Surrogate-model predictions

Ge on the Ga site paired with a Ga vacancy, q = 0 in GaSb (F-43m) (zinc-blende) was studied in estimated r2SCAN, where its kinetic barrier to long-range diffusion equals 1.55 eV. Within estimated HSE06, Ti replacing a Cu atom beside substitutional N on the O sublattice in Cu2O (Pn-3m) is found to have a binding energy (positive if they attract) (N_O(0) + Ti_Cu(+1) → N_O–Ti_Cu(+1)) of 0.44 eV. Within estimated HSE06, vacancy-assisted Ta on Si sites (with V_Si) carrying total charge +3 in 3C-SiC is found to have an activation energy for migration of 6.04 eV. Substitutional Se on the Ge site directly beside C occupying one Si site in SiGe, ordered as zinc blende (the real alloy is random) was studied in ML-predicted HSE06 (remark: shallow levels aren't counted), where its energy of the +1/0 transition below the conduction band bottom equals 0.58 eV. Ti at a site normally held by La paired with a single O vacancy at nearest-neighbour distance in hexagonal La2O3 was studied in estimated HSE06 (remark: shallow levels aren't counted), where its depth of the +3/+2 level below the CBM equals 1.59 eV. Within estimated HSE06, the first-neighbour pair formed by one Te atom in place of a host O atom and In substituting for Al in α-Al2O3 (R-3c) is found to have an energy released by the reaction In_Al(0) + Te_O(+2) → In_Al–Te_O(+2) of 0.56 eV. A Ca atom occupying an In site next to Sc substituting for Zn in crystalline InGaZnO4, with Ga and Zn ordered in rows was studied in ML-estimated HSE06, where its energy released by the reaction Ca_In(0) + Sc_Zn(+1) → Ca_In–Sc_Zn(+1) equals 0.09 eV. Vacancy-mediated carbon diffusion in NiSi2 (Fm-3m) (fluorite-type, on Si's site, paired with a vacancy of Si) was studied in ML-predicted r2SCAN, where its hopping barrier for long-range diffusion equals 1.6 eV. The 1NN complex of interstitial Co with one Sn atom in place of a host In atom in bixbyite In2O3 was studied in estimated HSE06, where its binding energy for all-neutral constituents equals -0.43 eV. An extra Cr atom between lattice sites in the first coordination shell of substitutional Si on the Zn site in cubic ZnTe was studied in ML-estimated HSE06, where its binding energy (attraction positive) for Si_Zn(-2) + Cr_i(0) → Si_Zn–Cr_i(-2) equals 0.71 eV. Within ML-estimated HSE06, Si_N–V_N pair in the +2 charge state in AlN (P63mc) (wurtzite) is found to have an activation energy for migration of 3.61 eV. Within ML-HSE06, a vanadium interstitial adjacent to a Mo substitutional on Ga in GaAs (gallium monoarsenide) (remark: shallow levels aren't counted) is found to have a transition level above valence band (0/-1) of 1.32 eV.